Estimated by a model fitted to DFT

4H-SiC [P63mc], 1NN complex of substitutional Te on the C site with one O atom in an interstitial position by ML-estimated HSE06 => pair binding energy for a Fermi level at mid-gap 0.45 eV